| compound | symmetry | theory | imaginary part of the interband dielectric function at 1.25 eV |
|---|---|---|---|
| Li2ScGe2 | I4/mmm, tetragonal | ML-r2SCAN meta-GGA | 16.4 |
| LaCuP2 | Cmcm | ML-r2SCAN meta-GGA | 9.2 |
| AlPt5 | P4/mmm, tetragonal | ML-r2SCAN meta-GGA | 35.8 |
| Pd2Ru3 | C2/m, monoclinic | ML-r2SCAN meta-GGA | 71 |
| Pd2InSc6 | C2/m, monoclinic | ML-r2SCAN meta-GGA | 28.8 |
| BaAg2Sn3 | P21/c, monoclinic | ML-r2SCAN meta-GGA | 31.2 |
| Sc4C2SbSe | I212121, orthorhombic | ML-r2SCAN meta-GGA | 12.5 |
| Zn5Sn2 | Cmcm, orthorhombic | ML-r2SCAN meta-GGA | 55.2 |
| BaLaAu2Sb2 | P-3m1 | ML-r2SCAN+rVV10 | 11.2 |
| V3IrNi2 | Immm, orthorhombic | ML-r2SCAN meta-GGA | 44.1 |
| Pd8Zn2Sb | C2/m, monoclinic | ML-r2SCAN meta-GGA | 28.3 |
| Eu3CoGe8PdRh6 | Pmn21, orthorhombic | ML-r2SCAN meta-GGA | 26.7 |